Learned estimates of DFT results for known or invented materials:

crystal	space group	theory	hole effective mass [m₀]
C11H17Br2Co3Al	P-1	ML-r²SCAN+rVV10	16.1
Br22ErK7La3Na3	P21/c	ML-r²SCAN+rVV10	10.6
Ac2CuMnO8Sr2	C2/m	ML-r²SCAN+U	0.69
Ge2Li2O7Se2	P-3m1	ML-DFT-r2SCAN	3.6
Na2Ce2O2TeSe	P4mm	ML-DFT-r2SCAN	40
CrN2	P-6m2	ML-DFT-r2SCAN	0.60
O6SnTi2	P-3m1	ML-DFT-r2SCAN	1.88
GaNa2O3Rb	Cmcm	ML-DFT-r2SCAN	5.3
BiIrMg2O6	R-3	ML-DFT-r2SCAN	1.81
Cl2P3Zn	P2	ML-DFT-r2SCAN	1.60
AlAs2Li3	Ibam	ML-r²SCAN+rVV10	0.61
AlAuLa2Te5	Cmc21	ML-r²SCAN+rVV10	0.58